Crystal & Space group & Theory & Reflectance at a wavelength of 450 nm [%] \\
\hline
Ca$_{2}$AgSi & Fm$\bar{3}$m & ML-r2SCAN+rVV10 & 50.9 \\
Sr$_{2}$Ni$_{3}$AlGe$_{4}$ & P$\bar{4}$ & ML-r2SCAN & 36.5 \\
FeAc6Ge & P-6m2 & ML-r2SCAN & 57.7 \\
Y$_{2}$ZrPdGa$_{3}$Ge$_{2}$ & Amm2 & ML-r2SCAN & 53.2 \\
ZrN$_{2}$ & I4/mmm & ML-r2SCAN & 36.2 \\
Mg$_{2}$Pd$_{3}$As & R$\bar{3}$m & ML-r2SCAN & 55.7 \\
CaSnAl$_{2}$ & Pnma & ML-r2SCAN & 61.9 \\
LiAgPAu$_{5}$ & Imma & ML-r2SCAN & 50.1 \\
La$_{6}$Mg$_{3}$TiAg$_{11}$W$_{3}$ & P4/mmm & ML-r2SCAN & 53.5 \\
TmRhBe4 & Pbam & ML-r2SCAN & 45.4 \\
HfTiAg$_{2}$ & P4mm & ML-r2SCAN & 56.7 \\
La$_{6}$As$_{5}$S & C2/m & ML-r2SCAN & 31.4 \\
SrIr$_{2}$InZn & I$\bar{4}$m2 & ML-r2SCAN & 54.3 \\
Sc2ZrNi9 & R-3m & ML-r2SCAN & 57.9 \\
Pd5Ga2Sb & I4/mmm & ML-r2SCAN & 50.7 \\
SrCa4In8AgRh2 & P4/mmm & ML-r2SCAN & 56.2 \\
Ca2Rh3In & R-3m & ML-r2SCAN & 56.1 \\
Mn$_{6}$Ru$_{7}$Cu$_{16}$ & Fm$\bar{3}$m & ML-r2SCAN & 60.3 \\
Lu$_{3}$Ag$_{4}$Sn$_{4}$ & P$\bar{6}$2m & ML-r2SCAN & 53.6 \\
Ba$_{2}$In$_{7}$Si & Ibam & ML-r2SCAN & 62.2 \\
SbZn$_{6}$ & Cmmm & ML-r2SCAN & 75.0 \\
BaCa$_{3}$Pd$_{8}$ & P3m1 & ML-r2SCAN & 48.4 \\
Sr$_{2}$Rh$_{4}$GaP$_{3}$ & P$\bar{4}$m2 & ML-r2SCAN & 45.8 \\
Ca$_{2}$SnS & R$\bar{3}$m & ML-r2SCAN+rVV10 & 33.7 \\